Crystal & Space group & System & Theory & Remark & Result \\
\hline
Au (111) contact to ML PtSe2 & - & - & ML-r2SCAN+rVV10 with HSE06 band edges & this method failed a lab check & electron barrier 0.8 eV \\
orthorhombic Mn3Fe70Co3Re2Ge2 & Cmcm & - & ML-r²SCAN & - & formation energy 0.0 eV per atom \\
orthorhombic Ga2SnMoO8 & Cmmm & - & ML-r²SCAN & - & electron effective mass 0.7 electron masses \\
amorphous SiO2-MgO-HfO2 (molar ratio 54:29:17) & - & - & ML-r2SCAN+rVV10 & a learned potential made the glass & formation energy -3.1 eV/atom \\
amorphous La0.66Si0.23Ti0.11ON0.45 & - & - & an ML model of a learned potential & - & density 5.4 g/cm³ \\
wurtz-stannite Li2CdSiS4 & - & cadmium-on-lithium antisite defect & ML-r2SCAN with HSE06 band edges & further charges may be stable & transition level above valence band (+1/0) 3.5 eV \\
amorphous Al0.42Si0.32Y0.26O1.11N0.37 & - & - & ML-r2SCAN+rVV10 & a learned potential made the glass & density 3.6 g/cm³ \\
P-3m1 Ag2F(01-11) on Cm AlGa3N4(010) [wurtzite (11-20)] & - & - & ML-r2SCAN+rVV10 with HSE06 band edges & this method failed a lab check & electron barrier 2.1 eV \\
tetragonal Ca6Zn19Ag2SnRh4 & P4/mmm & - & ML-r²SCAN & - & estimated band gap 0.0 eV \\
monoclinic MnVSe3F & C2/m & - & ML-r2SCAN+rVV10 & - & formation energy -1.3 eV per atom \\
orthorhombic Be2ScAlSe5 & Cmc2_1 & - & ML-r2SCAN+rVV10 & without LO-TO splitting & highest zone-center phonon 573 cm⁻¹ \\
cubic Sn & Fd-3m & dilute Ru impurity & ML-r²SCAN & - & heat of solution from its element 2.1 eV \\